Rough figures, taken from calculations and perturbed at random

According to approximate r2SCAN meta-GGA, Mn hopping between interstitial positions in monoclinic zirconia (P2₁/c, monoclinic) (2+ charge state, unpaired electrons: 3) (remark: If the spin changes on the way, to 5 unpaired electrons, the barrier in r2SCAN could be as low as 2.84 eV; If the spin changes on the way, to 5 unpaired electrons, the barrier in HSE06 could be as low as 2.46 eV) has a migration energy barrier along the [1 0 1] direction of 2.79 eV.
According to approximate r2SCAN meta-GGA, migration of the Se_C–V_C pair in diamond-cubic carbon (Fd3̄m, cubic) (neutral charge state) (remark: r2SCAN's barrier changed by +0.40 eV from the smaller supercell to the larger, so it may not be converged in the cell's size; The program warned of excitonic_instability at the lowest form or on the highest hop, so an electronic state may not be the lowest; At the highest saddle the closed shell isn't the lowest electronic state) has a 3D migration barrier of 8.39 eV.
According to approximate HSE06 hybrid DFT, Li hopping between interstitial positions in wurtzite aluminum nitride (P6₃mc, hexagonal) (1+ charge state) has a migration energy barrier along the [0 0 1] direction of 1.37 eV.
According to approximate r2SCAN meta-GGA, B migration by the interstitial mechanism in In2O3 (Ia-3) (bixbyite, charge +3) has a 3D migration barrier of 1.64 eV.
At the approximate r2SCAN meta-GGA level, K hopping between interstitial positions in zinc-blende boron nitride (F4̄3m, cubic) (1+ charge state) shows a 3D migration barrier of 1.51 eV.
At the approximate r2SCAN meta-GGA level, Ta hopping between interstitial positions in bixbyite yttrium oxide (Ia3̄, cubic) (5+ charge state) (remark: r2SCAN's barrier changed by -0.42 eV from the smaller supercell to the larger, so it may not be converged in the cell's size; In r2SCAN a form with the displaced host atom further from the guest, or the host further rearranged, lies up to 0.8 eV below the lowest compact form) shows a 3D migration barrier of 2.14 eV.
According to approximate r2SCAN meta-GGA, Sb hopping between interstitial positions in β-gallium oxide (C2/m, monoclinic) (3+ charge state) has a migration energy barrier along the [0 1 0] direction of 1.43 eV.
At the approximate r2SCAN meta-GGA level, Au hopping between interstitial positions in zinc-blende aluminum arsenide (F4̄3m, cubic) (1+ charge state) shows a 3D migration barrier of 0.27 eV.
At the approximate r2SCAN meta-GGA level, Zr migration by the vacancy mechanism in TiN (Fm-3m) (rock-salt, on Ti's site, paired with a vacancy of Ti) shows a 3D migration barrier of 4.05 eV.
At the approximate r2SCAN meta-GGA level, F hopping between interstitial positions in orthorhombic disilicon dinitride oxide (Cmc2₁, orthorhombic) (1- charge state) shows a migration energy barrier along the [0 0 1] direction of 1.36 eV.
At the approximate r2SCAN meta-GGA level, F hopping between interstitial positions in corundum alumina (R3̄c, rhombohedral) (1- charge state) shows a 3D migration barrier of 2.59 eV.
At the approximate HSE06 hybrid DFT level, Ar hopping between interstitial positions in bulk 2H-molybdenum disulfide (P6₃/mmc, hexagonal) (neutral charge state) (remark: r2SCAN's barrier changed by -0.35 eV from the smaller supercell to the larger, so it may not be converged in the cell's size) shows an Em in the (0 0 1) plane of 1.76 eV.
At the approximate HSE06 hybrid DFT level, H migration by the interstitial mechanism in Si3N4 (P63/m) (β-phase, charge -1) shows a migration energy barrier along the [0 0 1] direction of 1.2 eV.
At the approximate r2SCAN meta-GGA level, migration of the Sn_Mo–V_Mo pair in bcc molybdenum (Im3̄m, cubic) shows a 3D migration barrier of 1.59 eV.
At the approximate HSE06 hybrid DFT level, K hopping between interstitial positions in diamond-cubic germanium (Fd3̄m, cubic) (1+ charge state) shows a 3D migration barrier of 1.9 eV.
At the approximate r2SCAN meta-GGA level, F hopping between interstitial positions in zircon-type hafnium silicate (I4₁/amd, tetragonal) (1+ charge state) shows a migration energy barrier along the [1 0 0] direction of 1.51 eV.